ML estimates (not first-principles results):

Formula; Symmetry; Case; Theory; Remark; Defect formation enthalpy with the Fermi energy at midgap [eV]
Cs2Ag4S3; C2/m; Ba on Cs's site, in the growth that favours it most; ML-r²SCAN with HSE06 band edges; further charges may be stable; 0.90